Estimates for ideal, clean interfaces

1. Ibam Ba2ZnAs2(110) on Pnnm FeAs2(001): ML-estimated r2SCAN+rVV10 work of separation W_sep 1.07 J/m²
2. P21/c Pd7Se2(001) on Fm-3m Ag(100): ML-estimated r2SCAN+rVV10 work of separation W_sep 2.11 J/m²
3. YOF(0001) grown on Ta2O5(110): ML-estimated r2SCAN+rVV10 work of separation W_sep 0.78 J/m²
4. Fd-3m ZrW2(111) on P63/mmc Mo2GaC(0001): ML-estimated r2SCAN+rVV10 work of separation W_sep 6.65 J/m²